Provenance: each value below was estimated by a machine-learned model emulating the named method, and none was calculated or measured. Some random noise has been added.

The ML-estimated HSE06 binding energy (neutral pair relative to its separate neutral parts, positive if bound) for monolayer MoSe2 containing one P atom in place of a host Mo atom and La occupying one Mo site as nearest neighbours is about 1.1 eV.
ML-estimated HSE06 predicts the interstitial detachment energy (cost of moving the added interstitial far from the cluster, all species neutral) for Sc at an interstitial site attached to the Zn4V cluster in silicon to be about 2.49 eV.
Here the interfacial work of separation for Ag(111) on NiSi2(111) (fluorite structure) with Si at a dose of 2.0e14 cm^-2 between them (remark: not checked against measurements) is given by ML-estimated r2SCAN as 1.2 J/m².
With the ML-estimated HSE06 functional, the neutral-pair binding energy (positive when the pair is more stable than its separate neutral parts) for a single Au interstitial immediately neighbouring the Ga-on-Ge substitution in Ge (Fd-3m) works out to about 1.19 eV.
Checked the ML-estimated r2SCAN impurity-modified work of separation for the Mo(110)/NbB(010) (CrB structure) junction incorporating 0.17 ML of B (remark: not checked against measurements) and got about 4.48 J/m2.
In this work, the relaxed work of adhesion for TiN(001) on Al-ended Ti2AlC(0001) (211 MAX structure) with 7.2e14 H atoms per square centimetre trapped beneath the film (remark: this method has passed no lab check, and failed one on pairs that react) at the ML-estimated r2SCAN+rVV10 level is 1.37 J/m².
The ML-estimated r2SCAN prediction for the segregation energy (negative when the best interface site is more stable than a site inside the semiconductor) of N on the Si sublattice at the interface that Si(001) forms with amorphous Nb2O5 (remark: an idealized interface; a learned potential made the glass) is -2.6 eV.
With ML-estimated r2SCAN, the relaxed work of separation (impurity left on the energetically preferred surface) for Sn-ended Zr2SnC(0001) (211 MAX structure) coated with Al3Sc(111), with Si at a dose of 4.7e14 cm^-2 at the boundary (remark: not checked against measurements) is about 1.18 J/m².
Within the ML-estimated HSE06 approximation, the interstitial-to-cluster binding energy for the complex formed when an interstitial W atom joins a vacant site bordered by three Si in substitutional positions in Ge (remark: all defects neutral) takes the value 4.52 eV.
[ML-estimated HSE06] The binding energy (neutral pair relative to its separate neutral parts, positive if bound) for a single Nb interstitial trapped at a single O vacancy in α-quartz SiO2 is 3.7 eV.
Our ML-estimated r2SCAN estimate of the work of adhesion (energy per area to part the interface into relaxed surfaces, leaving the impurity where the energy is lower) for Sr-ended cubic perovskite-type SrMoO3(001) coated with Cu(111), with a sheet density of 3.8e14 S atoms per cm² at the boundary (remark: not checked against measurements) is 1.1 J/m².
If you need the pair binding energy for a single Ti atom replacing Be directly beside an extra Nb atom between lattice sites in wurtzite BeO (remark: all defects neutral), ML-estimated HSE06 gives about 0.46 eV.
For a system consisting of one Hf atom adsorbed on the sheet as a nearest neighbour of the O adatom in monolayer MoS2, the ML-estimated HSE06 neutral binding energy (referenced to the two isolated neutral defects, positive if pairing is favoured) is 3.63 eV.
If you need the segregation energy for the F_i defect at the SiGe(001) face beneath a layer of amorphous Nb0.9Ti0.1O2.45 (remark: an idealized interface; a learned potential made the glass), ML-estimated r2SCAN gives -1.2 eV.
The ML-estimated HSE06 number for the defect-pair binding energy (all species neutral, positive for attraction) of Mo at a site normally held by In and one H atom in place of a host P atom in adjacent positions in the InP lattice is about 0.2 eV.
